* discandium trisulfide [R-3m]: ML-r2SCAN meta-GGA predicted band gap 2.0 eV
* Ca3Mn6Al16Si6Pb8 [Cmcm], neutral vacant Mn site (VMn), in the manganese-rich limit: ML-r2SCAN meta-GGA formation energy 1.1 eV
* RbF [P-6m2]: ML-r2SCAN meta-GGA electron effective mass 0.5 electron masses
* C7H15NaO7Te [P2_1]: ML-r2SCAN+rVV10 electron effective mass 5 electron masses
* elemental manganese [P6/mmm], isolated Hf solute atom: ML-r2SCAN meta-GGA heat of solution from its element 0.0 eV
* SrNp3O6 [Ia-3]: ML-r2SCAN meta-GGA formation energy -3.4 eV per atom
* I-42d CuInS2(103) with a Fm-3m CdO(100) overlayer: ML-r2SCAN+rVV10 with HSE06 band edges valence offset (film less substrate) -0.9 eV
* Y12Fe6Pb [Im-3]: ML-DFT (PBEsol) predicted band gap 0.0 eV
* Mg12Nb4TePt3S12 [R3m]: ML-r2SCAN meta-GGA static dielectric constant 18
* a-Al0.45B0.45Si0.1O1.55: ML-r2SCAN meta-GGA (remark: a learned potential made the glass) static dielectric constant 5.5
* α-elemental chromium, isolated Ga solute atom: ML-r2SCAN meta-GGA heat of solution from its element -0.2 eV
* Ge2CuIr5 [Amm2]: ML-r2SCAN meta-GGA shear modulus 105 GPa
* KCdCrCl6 [P-31c]: ML-r2SCAN+U+rVV10 hole mass 11 m_e
* Ba2BiNpO6 [C2/m]: ML-r2SCAN meta-GGA hole mass 5 m_e
* strontium molybdate(VI) [I4_1/a], O self-interstitial (O_i): ML-r2SCAN with HSE06 band edges (remark: further charges may be stable) transition level above valence band (0/-1) 3.2 eV
* amorphous Si58Y22Cr14Mg6 oxynitride with 68% N: ML-r2SCAN+rVV10 (remark: a learned potential made the glass) density 3.8 g/cm³
* Li2Mn3HF9 [Pnma]: ML-r2SCAN+U shear modulus 28 GPa
* a-Al0.34Na0.24As0.1Se0.32: ML-r2SCAN+rVV10 (remark: a learned potential made the glass) formation energy -1.0 eV/atom
* In0.625Al0.1875Ga0.1875P–Ga0.0625Al0.9375As heterointerface, strained to AlAs0.125P0.875 (001): ML-HSE06+SOC (remark: this method failed a lab check) hole barrier from the first layer into the second 0.0 eV
* CuScO2 [P63/mmc], Zr on Sc's site, in the growth that favours it most: ML-r2SCAN with HSE06 band edges (remark: further charges may be stable) formation energy with Fermi level in mid gap 1.5 eV
* HgZnS2 [Pmn2_1], Al dopant on a Zn site (AlZn), at the chemical potential limit most favorable to the defect: ML-r2SCAN with HSE06 band edges (remark: further charges may be stable) formation energy with Fermi level in mid gap -0.2 eV
* VCu6Al [P4/mmm], (112) surface: an ML model of the study of adsorption in HSE06 (starting from r2SCAN+rVV10's structures) adsorption energy of S by HSE06 -2.1 eV
* KNdZnPo3 (0 1 0) surface [Cmcm]: ML-r2SCAN+rVV10 (remark: 4f levels left out) ionization energy 3.4 eV
* a-Hf0.75Mg0.17Nb0.08O1.87: ML-r2SCAN+rVV10 (remark: a learned potential made the glass) formation energy -3.6 eV/atom
* SrSn3Ta8O24 [P1]: ML-HSE06 hybrid DFT predicted band gap 3.0 eV
* Sc2LiO2 [I4/mmm], Sc/Li site exchange, charge: 0: ML-r2SCAN meta-GGA energy to exchange two nearby atoms 2.3 eV
* V4Ru2Pt3 [I4/mmm]: ML-r2SCAN meta-GGA predicted band gap 0.0 eV
* Sr5Pa4O15 [P-3c1]: ML-r2SCAN meta-GGA electron effective mass 22 electron masses
* P6/mmm NbB2(0001) on R-3m RbSmO2(0001): ML-r2SCAN+rVV10 with HSE06 band edges (remark: this method failed a lab check; 4f levels left out) electron barrier 4.2 eV
* lead sulphite [P4_1]: ML-r2SCAN meta-GGA hole mass 2.9 m_e
* gadolinium oxysulphide [P2_1]: ML-r2SCAN meta-GGA (remark: without LO-TO splitting) highest zone-center phonon 510 cm⁻¹
* MgTl4CuHg4Pt2 [P4/mmm]: ML-r2SCAN meta-GGA predicted band gap 0.0 eV